formula, space group, method, remark, result
Y4Cu3Al, Pmm2, ML-r²SCAN, "probably metallic, and in good metals electrons carry most of the heat", amorphous limit of the lattice thermal conductivity 0.547 W/(m·K)
LaNiCoGa2, P4/nmm, ML-r²SCAN, -, L* 79.7